Estimates, from a fitted model

ML-estimated band gap [eV]:
AlIO | 4.80
B3S8 | 2.67
AgScP2O6 | 4.49
SrSiC0.18O2.82 | 6.33
BiI0.65Br0.35O | 1.82
Dy3GeAgSe7 | 1.86
Ba2Tl2CeS7 | 2.00
Ga0.96Al0.04P | 2.27
CrBr3O9 | 2.54
K2TeBr4I2 | 1.70
SrRh2P4O14 | 2.46
HgK4Ge3O | 1.08
KHfAgTe3 | 0.72
Te0.88Se0.12 | 0.50
SnAg3NaSe4 | 1.20
K10Zn4Ge4S15.98Se1.02 | 3.07